Q: What does ML-r2SCAN meta-GGA give for the (10$\bar{1}$0) surface of Mo$_4$Tl$_2$O$_{13}$ in P31c?
A: The ionization potential (IP) is 7.44 eV.